Machine-learning estimates, not calculations

We ran surrogate r²SCAN+rVV10 on potassium(110)/cobalt monosilicide (110) (remark: this method has passed no lab check, and failed one on pairs that react) and found that its work of separation is 1.3 J/m².
We ran surrogate r²SCAN+rVV10 on P-3m1 SrMg2Sb2(0001) on R3m KNO3(11-20) and found that its work of separation is 0.57 J/m².
When the magnesium(10-10) [P6_3/mmc]/silicon carbide (111)B [F-43m] interface is calculated with surrogate r²SCAN+rVV10 (remark: this method failed a lab check: work of separation), the work of separation is 2.88 J/m².
When the zirconium nitride (100) [Fm-3m]/silver metagermanate (001) [P2_12_12_1] interface is calculated with surrogate r²SCAN+rVV10 (remark: this method failed a lab check: work of separation), the work of separation is 2.13 J/m².
When the NbAu2(10-10) [P6/mmm]/diplatinum silicide (100) [I4/mmm] interface is calculated with surrogate r²SCAN+rVV10, the work of separation is 3.97 J/m².
When I-42d MgGeAs2(110) on Cmc21 Bi2GeO5(110) is calculated with surrogate r²SCAN+rVV10, the work of separation is 1.43 J/m².
We ran surrogate r²SCAN+rVV10 on the AuSn4(010) [Ccce]/rhenium(10-10) [P6_3/mmc] interface and found that its work of separation is 2.6 J/m².
When the Nb2B3(010) [Cmcm]/hafnium diselenide (0001) [P-3m1] interface is calculated with surrogate r²SCAN+rVV10 (remark: this method failed a lab check: work of separation), the work of separation is 1.6 J/m².
We ran surrogate r²SCAN+rVV10 on the LaPt2(100) [Fd-3m]/potassium magnesium fluoride (100) [Pm-3m] interface (remark: this method failed a lab check: work of separation) and found that its work of separation is 1.43 J/m².
When the lanthanum oxychloride (001) [P4/nmm]/potassium magnesium fluoride (100) [Pm-3m] interface is calculated with surrogate r²SCAN+rVV10, the work of separation is 0.42 J/m².
When the CuAu3(111) [Pm-3m]/barium hydride (100) [Pnma] interface is calculated with surrogate r²SCAN+rVV10 (remark: this method failed a lab check: work of separation), the work of separation is 1.33 J/m².
When the Nb3Se4(10-10) [P6_3/m]/NbRuSb(110) [F-43m] interface is calculated with surrogate r²SCAN+rVV10 (remark: this method failed a lab check: work of separation), the work of separation is 1.62 J/m².
When the germanium(111) [Fd-3m]/thallium bismuth sulfide (0001) [R-3m] interface is calculated with surrogate r²SCAN+rVV10, the work of separation is 0.6 J/m².
When P4/nmm PrSF(001) on Fm-3m Na2Se(110) is calculated with surrogate r²SCAN+rVV10, the work of separation is 0.5 J/m².
We ran surrogate r²SCAN+rVV10 on the holmium nitride (100) [Fm-3m]/dicesium trisulfide (010) [Cmc2_1] interface and found that its work of separation is 0.4 J/m².
When the hafnium nitride (100) [Fm-3m]/LiC(101) [Immm] interface is calculated with surrogate r²SCAN+rVV10 (remark: this method failed a lab check: work of separation), the work of separation is 1.38 J/m².
We ran surrogate r²SCAN+rVV10 on Al3Sc(111)/polar orthorhombic hafnia-structured hafnium oxide (210) (remark: this method failed a lab check: a work of adhesion's change between two substrates) and found that its work of separation is 1.43 J/m².
When the ditantalum silicide (101) [I4/mcm]/SrAs(10-10) [P-62m] interface is calculated with surrogate r²SCAN+rVV10 (remark: this method failed a lab check: work of separation), the work of separation is 2.05 J/m².
We ran surrogate r²SCAN+rVV10 on P-3m1 SrMg2N2(0001) on P63/mmc BaAgSb(0001) and found that its work of separation is 0.43 J/m².
We ran surrogate r²SCAN+rVV10 on C2/c Ta6S(001) on Cmcm MgTi2O5(001) (remark: this method failed a lab check: work of separation) and found that its work of separation is 3.09 J/m².
When Pm-3m CuAu3(110) on P-3m1 Ba3MgNb2O9(11-20) is calculated with surrogate r²SCAN+rVV10 (remark: this method failed a lab check: work of separation), the work of separation is 1.21 J/m².
We ran surrogate r²SCAN+rVV10 on the tungsten carbide (11-20) [P-6m2]/Hf3Ge2(110) [P4/mbm] interface and found that its work of separation is 4.82 J/m².
We ran surrogate r²SCAN+rVV10 on the TiRe(111) [Pm-3m]/LaAsTe(001) [Pnma] interface (remark: this method failed a lab check: work of separation) and found that its work of separation is 2.75 J/m².
We ran surrogate r²SCAN+rVV10 on Cmcm SrSn(001) on Pmmn Cu3Al(021) and found that its work of separation is 1.58 J/m².